Q: What does ML-r²SCAN give for a neutral titanium vacancy defect in tetragonal ordered Zr0.2Ti0.8Rh [P4/mmm] (Ti-rich)?
A: The formation energy is 1.74 eV.

Q: What does ML-HSE give for a neutral oxygen vacancy defect in trigonal CdO6Ta2 [P-31m] (O-rich)?
A: The formation energy is 5.37 eV.

Q: What does ML-r²SCAN give for a neutral indium vacancy defect in orthorhombic CoGdIn4 [Cmcm] (In-rich)?
A: The formation energy is 1.13 eV.

Task: estimate the ML-r²SCAN result for a neutral oxygen vacancy defect in orthorhombic O24Os2Ta13 [Cmmm] (O-rich).
Answer: formation energy 5.23 eV

Task: estimate the ML-r²SCAN result for a neutral carbon vacancy defect in hexagonal C3Nb4Pt [P63/mmc] (C-rich).
Answer: formation energy 0.85 eV

Task: estimate the ML-r²SCAN result for a neutral Si vacancy in TmNbSi2 [R-3m] (Si-rich).
Answer: formation energy 2.06 eV

Task: estimate the ML-r²SCAN+rVV10 result for a neutral hydrogen vacancy defect in orthorhombic H3Rh [Immm] (H-rich).
Answer: formation energy 0.47 eV

Q: What does ML-r²SCAN+rVV10 give for a neutral S vacancy in CuBe2BS4 [I-42m] (S-rich)?
A: The formation energy is 4.07 eV.